# Predictions of a model fitted to DFT

Crystal, Symmetry, System, Theory, Remark, Result
NaCu3TiS4, P-43m, Cu vacancy, ML-HSE06, further charges may be stable, acceptor ionization energy (0/−) 0.17 eV
bcc molybdenum(100) on a cubic ScNiBi(110) substrate, -, -, ML-r²SCAN+rVV10 with HSE06 band edges, this method failed a lab check, electron injection barrier 0.33 eV
cubic TiW(111) [bcc (111)]/triclinic CaGe2O5(10-1) interface, -, -, ML-r²SCAN+rVV10, this method failed a lab check, interface separation energy 4.31 J/m2
strontium gallate (SrGa2O4), P2_1/m, -, ML-r2SCAN, -, "κ_L (avg., isotopically pure, 300 K, r2SCAN-BTE) 9.0 W m-1 K-1"